- Cu₂GeSb [#187]: ML-r2SCAN bulk modulus 99 GPa
- (211)-oriented Li₃RuAl₄ surface [#229]: ML-r2SCAN vacuum work function 3.5 eV
- ZnGa₂Se₃Te [#1], at a temperature of 300 K: ML-r2SCAN κL (isotopically pure) 7 W/mK
- K₀.₅Ag₀.₅NbO₃/PbZr₀.₂₅Ge₀.₇₅O₃ heterostructure, coherently strained to (001)-oriented LaScO₃: an ML model of a dielectric-dependent hybrid with spin–orbit coupling (remark: this method failed a lab check) valence band offset of K₀.₅Ag₀.₅NbO₃ with respect to PbZr₀.₂₅Ge₀.₇₅O₃ -0.4 eV
- aluminum arsenide/Zn₀.₈₇₅Cd₀.₁₂₅S₀.₅Se₀.₃₇₅Te₀.₁₂₅ heterostructure, coherently strained to (110)-oriented GaAs: ML-HSE06 with spin–orbit coupling (remark: this method failed a lab check) valence band offset of AlAs with respect to Zn₀.₈₇₅Cd₀.₁₂₅S₀.₅Se₀.₃₇₅Te₀.₁₂₅ 0.5 eV
- Ba₂CaZnIn₃Au₅ [#123]: ML-r2SCAN bulk modulus 56 GPa
- P42/mnm GeO2(100) on P63/mmc MoTe2(0001): ML-r2SCAN+rVV10 with HSE06 band edges valence band offset of GeO₂ with respect to MoTe₂ -3.6 eV
- (01-13)-oriented Y₂HfAs₃ surface [#164]: ML-PBEsol vacuum work function 3.6 eV